Estimates, from a fitted model

ML-estimated characteristic Debye temperature [K]:
TmCo4Ni = 346
Sr2CuTe0.51W0.49O6 = 394